{"compound": "(010) Ca3Si2N4 surface", "space_group": "P21/c", "system": "from the bulk band edges", "method": "ML-r2SCAN", "ionisation energy [eV]": 3.4}